Rough figures, taken from calculations and perturbed at random.

Estimated Schottky barrier Φn for a Gd3Si5 contact to Si (111), with Pt segregated at the interface (remark: this method failed its lab check; 4f levels left out) (approximate r²SCAN with HSE06 band edges): about -0.44 eV.
This section concerns orthorhombic CuTe (001) on HfO2 (001) (Pbca) (remark: this method failed a lab check: a barrier's change between two metals on one substrate), whose Schottky barrier Φn in approximate r²SCAN+rVV10 with HSE06 band edges is about 2.08 eV.
Approximate r²SCAN with HSE06 band edges puts the Schottky barrier Φn for IrO2 on GaAs(110) (remark: this method failed a lab check: a barrier's change between two contacts on one III–V crystal; this method failed a lab check: a barrier's change between two nitrides or other such compounds on Si or Ge) at about 0.1 eV.
With exchange and correlation described by approximate r²SCAN with HSE06 band edges, the Schottky barrier Φn for a Cr contact to AlGaAs2 (001) (remark: this method failed a lab check: a barrier's change between two contacts on one III–V crystal; this method failed a lab check: a barrier's change between two nitrides or other such compounds on Si or Ge) is 0.92 eV.
In approximate r²SCAN with HSE06 band edges, the Schottky barrier Φn associated with a Mg2Au contact to Si (111) (remark: this method failed its lab check) is about 0.2 eV.
Evaluating the Schottky barrier Φn for a CoSn2 contact to 4H-SiC (0001) (remark: this method failed its lab check) with approximate r²SCAN with HSE06 band edges gives about 1.10 eV.
We report the approximate r²SCAN+rVV10 with HSE06 band edges Schottky barrier Φn for the Ca-terminated orthorhombic perovskite-structured CaZrO3 (010)/Cu (001) interface as 1.8 eV.
System: I41md NbP(103) on R-3m YOF(0001) (remark: this method failed a lab check: a barrier's change between two metals on one substrate); functional: approximate r²SCAN+rVV10 with HSE06 band edges; Schottky barrier Φn: about 3.25 eV.
Within approximate r²SCAN with HSE06 band edges, the Schottky barrier Φn for a CoSi2 contact to Ga2AsP (001) (remark: this method failed a lab check: a barrier's change between two contacts on one III–V crystal; this method failed a lab check: a barrier's change between two nitrides or other such compounds on Si or Ge) comes to 1.23 eV.
Density functional theory with approximate r²SCAN+rVV10 with HSE06 band edges puts the Schottky barrier Φn for P63/mmc Ti2AlC(0001) on F-43m InAs(110) (remark: this method failed a lab check: a barrier's change between two metals on one substrate) at about -0.44 eV.
The Schottky barrier Φn for orthorhombic Pd3S (110) on tetragonal AgInS2 (101) (remark: this method failed a lab check: a barrier's change between two metals on one substrate), according to approximate r²SCAN+rVV10 with HSE06 band edges, is 0.56 eV.
When Re2P on Ge(001) (remark: this method failed its lab check) is treated with approximate r²SCAN with HSE06 band edges, the Schottky barrier Φn is about 0.56 eV.
For a system consisting of the rock salt-structured NaF (001)/Bi (0001) interface, the approximate r²SCAN+rVV10 with HSE06 band edges Schottky barrier Φn is 3.71 eV.
For a system consisting of Fm-3m ZrB12(110) on Fd-3m Gd2Sn2O7(110) (remark: this method failed a lab check: a barrier's change between two metals on one substrate; 4f levels left out), the approximate r²SCAN+rVV10 with HSE06 band edges Schottky barrier Φn is about 2.90 eV.
Approximate r²SCAN+rVV10 with HSE06 band edges Schottky barrier Φn for the In2O3 (110) (bixbyite type)/Cr (110) interface: -0.72 eV.
Within approximate r²SCAN+rVV10 with HSE06 band edges, the Schottky barrier Φn for Fm-3m Pd(100) on Im-3 IrAs3(100) (remark: this method failed a lab check: a barrier's change between two metals on one substrate) comes to 1.47 eV.
With exchange and correlation described by approximate r²SCAN+rVV10 with HSE06 band edges, the Schottky barrier Φn for hexagonal MoN (10-10) on cubic Cu3NbS4 (100) (remark: this method failed a lab check: a barrier's change between two metals on one substrate) is 1.15 eV.
[approximate r²SCAN+rVV10 with HSE06 band edges] The Schottky barrier Φn for monolayer WSSe (S side down) in contact with NbN (100) (remark: this method failed a lab check: a barrier's change between two contacts, against spectra) is about 0.6 eV.
